Estimated by a model fitted to DFT

surrogate r²SCAN+rVV10 gives the LaMg3 (111) (Fm-3m)/HoMg (110) (Pm-3m) interface a work of separation of 1.73 J m⁻².
surrogate r²SCAN+rVV10 gives the Ga2O3 (01-12) (R-3c)/CrSBr (001) (Pmmn) interface a work of separation of 0.33 J m⁻².
surrogate r²SCAN+rVV10 gives the PtAs2 (100) (Pa-3)/Na3OCl (100) (Pm-3m) interface a work of separation of 1.43 J m⁻².
surrogate r²SCAN+rVV10 predicts that the NaHoS2 (10-11) (R-3m)/RbLuS2 (0001) (R-3m) interface has a work of separation of 0.5 J m⁻².
surrogate r²SCAN+rVV10 predicts that the Ti5Si3 (10-10) (P6_3/mcm)/TaAs (103) (I4_1md) interface has a work of separation of 3.34 J m⁻².
surrogate r²SCAN+rVV10 predicts that the Cs2S (100) (Pnma)/Cu2ZnSnS4 (100) (I-4) interface has a work of separation of 0.57 J m⁻².
surrogate r²SCAN+rVV10 gives R-3m Bi2Te3(0001) on I-42d AgGaTe2(101) a work of separation of 0.24 J m⁻².
surrogate r²SCAN+rVV10 predicts that the LaSn3 (110) (Pm-3m)/Ca3AsN (100) (Pnma) interface (remark: this method failed a lab check: work of separation) has a work of separation of 1.63 J m⁻².
surrogate r²SCAN+rVV10 gives the FeCo (110) (Pm-3m)/CrB4 (101) (Pnnm) interface a work of separation of 4.3 J m⁻².
surrogate r²SCAN+rVV10 gives the NbN (10-10) (P-6m2)/ZrTe (10-10) (P-6m2) interface a work of separation of 0.4 J m⁻².
surrogate r²SCAN+rVV10 gives the NdCd (110) (Pm-3m)/BaMoO4 (001) (I4_1/a) interface (remark: this method failed a lab check: work of separation) a work of separation of 1.21 J m⁻².
surrogate r²SCAN+rVV10 predicts that the Ba2HfS4 (001) (I4/mmm)/NaHoS2 (10-14) (R-3m) interface has a work of separation of 0.52 J m⁻².
surrogate r²SCAN+rVV10 gives I-4 Ni3P(110) on Pm-3m ScPt3(100) a work of separation of 3.32 J m⁻².
surrogate r²SCAN+rVV10 gives the ZrSi2 (001) (Cmcm)/CsBr (110) (Pm-3m) interface (remark: this method failed a lab check: work of separation) a work of separation of 0.5 J m⁻².
surrogate r²SCAN+rVV10 predicts that Pnma Ni2Si(100) on Fm-3m LiCl(100) (remark: this method failed a lab check: work of separation) has a work of separation of 0.88 J m⁻².
surrogate r²SCAN+rVV10 predicts that the BN (110) (F-43m)/PbTe (110) (Fm-3m) interface has a work of separation of 0.45 J m⁻².
surrogate r²SCAN+rVV10 gives the Zr (0001) (P6_3/mmc)/Dy2O2Te (101) (I4/mmm) interface (remark: this method failed a lab check: work of separation) a work of separation of 2.08 J m⁻².
surrogate r²SCAN+rVV10 predicts that the TiRe (110) (Pm-3m)/YSi (001) (Cmcm) interface has a work of separation of 3.12 J m⁻².
surrogate r²SCAN+rVV10 predicts that the MoP (10-11) (P-6m2)/ThRh3 (100) (Pm-3m) interface has a work of separation of 4.51 J m⁻².
surrogate r²SCAN+rVV10 gives the interface between Cd (0001) and N-terminated Ti3AlN (111) (remark: this method has passed no lab check, and failed one on pairs that react) a work of separation of 1.5 J m⁻².
surrogate r²SCAN+rVV10 gives the Ag (100) (Fm-3m)/CuInO2 (01-12) (R-3m) interface (remark: this method failed a lab check: work of separation) a work of separation of 1.18 J m⁻².
surrogate r²SCAN+rVV10 gives the InN (0001)A (P6_3mc)/Ge2Sb2Te5 (0001) (P-3m1) interface a work of separation of 0.98 J m⁻².
surrogate r²SCAN+rVV10 gives the MoGe2 (101) (Pnma)/ThNi2 (0001) (P6/mmm) interface a work of separation of 3.9 J m⁻².
surrogate r²SCAN+rVV10 gives P4/mmm Sr2Nb5O9(001) on P63/mmc InGaO3(11-20) (remark: this method failed a lab check: work of separation) a work of separation of 2.25 J m⁻².
surrogate r²SCAN+rVV10 gives P4/nmm AgLaOS(102) on F-43m InP(100) a work of separation of 1.17 J m⁻².
surrogate r²SCAN+rVV10 predicts that the TaNi2 (112) (I4/mmm)/ScPdSb (110) (F-43m) interface (remark: this method failed a lab check: work of separation) has a work of separation of 2.87 J m⁻².
surrogate r²SCAN+rVV10 predicts that the Ti3Al (20-21) (P6_3/mmc)/CuRhO2 (11-20) (R-3m) interface (remark: this method failed a lab check: work of separation) has a work of separation of 5.73 J m⁻².
surrogate r²SCAN+rVV10 gives Pm-3m TbMg(110) on Fm-3m HfN(100) a work of separation of 2.01 J m⁻².
surrogate r²SCAN+rVV10 predicts that the SiC (100) (F-43m)/Ba3In2O6 (001) (I4/mmm) interface has a work of separation of 2.74 J m⁻².
surrogate r²SCAN+rVV10 gives the CuAu (101) (P4/mmm)/ThS2 (100) (Pnma) interface (remark: this method failed a lab check: work of separation) a work of separation of 0.92 J m⁻².
surrogate r²SCAN+rVV10 predicts that P6/mmm AlB2(10-12) on Pm-3m RuAl(100) has a work of separation of 6.9 J m⁻².
surrogate r²SCAN+rVV10 predicts that the YSb (100) (Fm-3m)/NaI (110) (Fm-3m) interface (remark: this method failed a lab check: work of separation) has a work of separation of 0.34 J m⁻².